# A fitted model's guesses for real and hypothetical materials (not simulated directly)

| crystal | functional | remark | result |
|---|---|---|---|
| cubic ZnAl<sub>2</sub>S<sub>4</sub>(100)/monoclinic HfS<sub>3</sub>(001), lattice match 2 | ML-r2SCAN+rVV10 with HSE06 band edges | - | valence band discontinuity ΔE<sub>v</sub> (positive if higher in ZnAl<sub>2</sub>S<sub>4</sub>) -0.95 eV |
| I-42d AgGaSe2(101) on Fm-3m PbS(100) | ML-r2SCAN+rVV10 with HSE06 band edges | - | valence band discontinuity ΔE<sub>v</sub> (positive if higher in AgGaSe<sub>2</sub>) -0.58 eV |
| tetragonal Bi<sub>2</sub>OS<sub>2</sub>(001)/tetragonal AgGaSe<sub>2</sub>(101) | ML-r2SCAN+rVV10 with HSE06 band edges | - | valence band discontinuity ΔE<sub>v</sub> (positive if higher in Bi<sub>2</sub>OS<sub>2</sub>) -0.20 eV |
| hexagonal CdS(0001)A/trigonal MgCl<sub>2</sub>(0001) | ML-r2SCAN+rVV10 with HSE06 band edges | - | valence band discontinuity ΔE<sub>v</sub> (positive if higher in CdS) 3.04 eV |
| P21/c TlAsS2(001) on Fm-3m GeTe(100) | ML-r2SCAN+rVV10 with HSE06 band edges | - | valence band discontinuity ΔE<sub>v</sub> (positive if higher in TlAsS<sub>2</sub>) -1.51 eV |
| P-3m1 PtS2(0001) on P2/c InTaO4(010) | ML-r2SCAN+rVV10 with HSE06 band edges | - | valence band discontinuity ΔE<sub>v</sub> (positive if higher in PtS<sub>2</sub>) 1.70 eV |
| F-43m GaN(111)B on I-42m Cu2CdSnTe4(101) | ML-r2SCAN+rVV10 with HSE06 band edges | - | valence band discontinuity ΔE<sub>v</sub> (positive if higher in GaN) -1.38 eV |
| C2/m HgCdO2(11-1) on Fd-3m Ge(111) | ML-r2SCAN+rVV10 with HSE06 band edges | - | valence band discontinuity ΔE<sub>v</sub> (positive if higher in HgCdO<sub>2</sub>) -1.68 eV |
| Pmc21 AlGaN2(100) [wurtzite (11-20)] on Pnnm FeSe2(010) | ML-r2SCAN+rVV10 with HSE06 band edges | - | valence band discontinuity ΔE<sub>v</sub> (positive if higher in AlGaN<sub>2</sub>) -1.35 eV |
| trigonal Pr<sub>2</sub>O<sub>2</sub>S(0001)/tetragonal AgAlSe<sub>2</sub>(101) | ML-r2SCAN+rVV10 with HSE06 band edges | 4f levels left out | valence band discontinuity ΔE<sub>v</sub> (positive if higher in Pr<sub>2</sub>O<sub>2</sub>S) -0.73 eV |
| Amm2 BaTiO3(010) on R-3m RbSmO2(10-11) | ML-r2SCAN+rVV10 with HSE06 band edges | 4f levels left out | valence band discontinuity ΔE<sub>v</sub> (positive if higher in BaTiO<sub>3</sub>) -0.20 eV |
| cubic BaF<sub>2</sub>(111)/trigonal MgBe<sub>2</sub>N<sub>2</sub>(0001) | ML-r2SCAN+rVV10 with HSE06 band edges | - | valence band discontinuity ΔE<sub>v</sub> (positive if higher in BaF<sub>2</sub>) -5.16 eV |
| InSe(0001) (P6<sub>3</sub>/mmc)/tetragonal PbF<sub>4</sub>(001) | ML-r2SCAN+rVV10 with HSE06 band edges | - | valence band discontinuity ΔE<sub>v</sub> (positive if higher in InSe) 3.68 eV |
| cubic MgO(100)/tetragonal BaSrTi<sub>2</sub>O<sub>6</sub>(100) [perovskite (110)] | ML-r2SCAN+rVV10 with HSE06 band edges | - | valence band discontinuity ΔE<sub>v</sub> (positive if higher in MgO) 0.52 eV |
| cubic AgSbF<sub>6</sub>(100)/cubic ThO<sub>2</sub>(111) | ML-r2SCAN+rVV10 with HSE06 band edges | - | valence band discontinuity ΔE<sub>v</sub> (positive if higher in AgSbF<sub>6</sub>) -1.18 eV |
| cubic SrCl<sub>2</sub>(111)/tetragonal K<sub>2</sub>MgH<sub>4</sub>(001) | ML-r2SCAN+rVV10 with HSE06 band edges | - | valence band discontinuity ΔE<sub>v</sub> (positive if higher in SrCl<sub>2</sub>) -3.65 eV |